Task: estimate the ML-r2SCAN+rVV10 result for H₁₁C₁₅ClO₄ (space group #4).
Answer: m_h 9.2 m_e

Task: estimate the ML-r2SCAN result for CaMgAsH (space group P4/nmm).
Answer: m_h 0.63 m_e

Task: estimate the ML-r2SCAN+U result for Fe₂O₁₃Sb₄ (space group #14).
Answer: m_h 3.08 m_e

Task: estimate the ML-r2SCAN result for Ac₆GeO₁₂S₃Zr₂ (space group #2).
Answer: m_h 1.76 m_e

Q: What does ML-r2SCAN give for Ba7Nd7Ga7Bi2O31 (space group I4mm)?
A: The m_h is 1.35 m_e.

Task: estimate the ML-r2SCAN result for RaSnF6 (space group R-3).
Answer: m_h 10.1 m_e

Task: estimate the ML-r2SCAN result for O₂Rb₃S₂V (space group #14).
Answer: m_h 8.7 m_e

Q: What does ML-r2SCAN+rVV10 give for CaO₂ (space group #140)?
A: The m_h is 1.31 m_e.